Q: What does ML-r2SCAN+U shifted to the HSE06 gap give for KLiMnN2 (C2/m)?
A: The onset of direct absorption at 1 per μm is 1.68 eV.

Task: estimate the ML-r2SCAN+U shifted to the HSE06 gap result for CoGeF6 (R-3).
Answer: refractive index at long wavelengths 1.479

Task: estimate the ML-r2SCAN+rVV10 result for orthorhombic MoP2(010) deposited on hexagonal Mg(0001), coincidence cell 3.
Answer: contact potential 1.07 eV

Q: What does ML-r2SCAN+U give for Zr9O17 (P-1)?
A: The elastic constant (C11) is 311 GPa.

Task: estimate the ML-r²SCAN result for SrPd2AuGe (P-4).
Answer: reflectance (450 nm) 47.9 %

Q: What does ML-r2SCAN+rVV10 give for Sr4Te2SeS (P2/m)?
A: The elastic constant (C33) is 73 GPa.

Q: What does ML-r²SCAN give for Y3Nb2Zn15Ga4Ag2 (P4/mmm)?
A: The mean sound speed is 3.05 km/s.

Q: What does ML-r2SCAN+rVV10 give for BaSeO2 (P-42_1m)?
A: The vibrational free energy (50 K) is 45.7 meV/atom.